Machine-learning estimates (not simulated directly).

* rhombohedral YMg3N3 [R-3m], Y_Mg defect: ML-hybrid DFT (HSE06) (remark: further charges may be stable) (0/-) acceptor level above the valence band 2.84 eV
* In0.0625Ga0.9375Sb/In0.75Al0.25As on InP(001): ML-HSE06 + SOC (remark: this method failed a lab check) ΔEc (In0.75Al0.25As relative to In0.0625Ga0.9375Sb) -0.64 eV
* melt-quenched amorphous Sb–Te–Se (39 at.% Sb, 8 at.% Te and 53 at.% Se): ML-r2SCAN with HSE06's shift (remark: a learned potential made the glass; this method failed a lab check) predicted Tauc-plot optical bandgap 1.25 eV
* KTa0.5Nb0.5O3/KNbO3 heterojunction, pseudomorphic on SrSnO3(001): an ML model of a dielectric-dependent hybrid + SOC (remark: this method failed a lab check) ΔEc (KNbO3 relative to KTa0.5Nb0.5O3) -0.28 eV
* monoclinic S8H12Cl2O4 [P21/c], Va_H defect: ML-r2SCAN+rVV10 with HSE06 band edges (remark: further charges may be stable) (0/-) acceptor level above the valence band 1.91 eV
* YZr3ZnAs2Rh9 [R3m]: ML-DFT (r2SCAN) Drude plasma energy ħΩ_p 2.44 eV
* tetragonal Li2SrRu2O7 [I4/mmm]: ML-DFT (r2SCAN) high-frequency dielectric constant 9.0
* cubic Ir(111) on top of cubic CrN(100): ML-r2SCAN+rVV10 with HSE06 band edges (remark: this method failed a lab check) Schottky barrier Φn 0.43 eV
* Ba4Ti3O10 [Cmce], (010) surface: ML-r2SCAN+rVV10 ionization potential 3.86 eV
* hexagonal Ca3AgZn3Si2 [P-62m]: ML-DFT (r2SCAN) formation energy -0.40 eV atom⁻¹
* melt-quenched amorphous Hf-Ta-Y-Sc-O-N (cation ratio Hf:Ta:Y:Sc = 38:34:17:11, N/(N+O) = 0.09): ML-r2SCAN+rVV10 (remark: a learned potential made the glass) Young's modulus E 129 GPa
* tetragonal BeZnTeS [I-42m]: ML-r2SCAN, quasi-harmonic to first order r²SCAN orientation-averaged coefficient of linear thermal expansion at 300 K 8.5 ×10⁻⁶ K⁻¹
* BaTiO3/La0.5Bi0.5ScO3 heterojunction, pseudomorphic on AgNbO3(001): an ML model of a dielectric-dependent hybrid + SOC (remark: this method failed a lab check) ΔEv (BaTiO3 relative to La0.5Bi0.5ScO3) -0.75 eV
* monoclinic BaBeTe2 [C2/c], Zn_Be defect, under the most favorable growth conditions for the defect: ML-r2SCAN+rVV10 with HSE06 band edges (remark: further charges may be stable) energy of defect formation with the Fermi level at the gap centre 0.11 eV
* Pr2RhPt3 [P63/mmc], (20-21) surface: ML-DFT (r2SCAN) work function φ 3.38 eV
* monoclinic mercury tungstate [C2/c], (2 0 -1) surface: ML-r2SCAN+U ionization potential 7.81 eV
* Zr-terminated orthorhombic perovskite-structured SrZrO3(010)/CuZn(110) interface: ML-r2SCAN+rVV10 (remark: this method failed a lab check) work of separation 1.01 J/m²
* cubic LiPtGa2 [Fm-3m]: ML-DFT (PBEsol) electrical resistivity at 300 K 10.8 μΩ cm
* orthorhombic CaNi2Ga5 [Immm], (0 1 0) surface: ML-DFT (r2SCAN) work function φ 4.20 eV
* trigonal MnCuGe3Sb3Pd24 [P3m1]: ML-DFT (r2SCAN) predicted energy gap 0.00 eV
* trigonal Ti11Sb [P-3m1]: ML-DFT (PBEsol) predicted energy gap 0.00 eV
* cubic Tm4HfGaCo7Ge6 [Im-3m]: ML-DFT (r2SCAN) bulk modulus B0 126 GPa
* AuCu3 on α-Ga2O3(0001): ML-DFT (r2SCAN) γ_int 1.53 J/m²
* melt-quenched amorphous Ti-Si-O-N (cation ratio Ti:Si = 56:44, N/(N+O) = 0.09): ML-DFT (r2SCAN) (remark: a learned potential made the glass) formation energy -2.75 eV atom⁻¹
* monolayer MoSSe (Se side down) on Ir(111): ML-r2SCAN+rVV10 work of separation without relaxation 1.17 J/m²
* orthorhombic YGe3(010)/trigonal Cs2PtC2(10-10) interface, fit 2: ML-r2SCAN+rVV10 (remark: this method failed a lab check) work of separation 0.46 J/m²
* BaSr2ZnF8 [Cmm2]: ML-r2SCAN+U formation energy -3.75 eV atom⁻¹
* Cu(111) on Bi2O3(010) (bismite structure): ML-r2SCAN+rVV10 with HSE06 band edges Schottky barrier Φn 1.25 eV
* RhO2/c-BN(110) metal-semiconductor junction: ML-DFT (r2SCAN) γ_int -1.32 J/m²
* melt-quenched amorphous Al0.48Hf0.25Sc0.18Si0.09Ox: ML-DFT (r2SCAN) (remark: a learned potential made the glass) static relative permittivity εr 12.4
* tetragonal ZnGeAs2(100)/cubic PbTiO3(100) junction, fit 2: ML-r2SCAN+rVV10 with HSE06 band edges ΔEv (ZnGeAs2 relative to PbTiO3) 1.87 eV
* monoclinic Li2PbMg3O6 [C2/m], H_i defect, under the most favorable growth conditions for the defect: ML-r2SCAN with HSE06 band edges (remark: further charges may be stable) energy of defect formation with the Fermi level at the gap centre 0.55 eV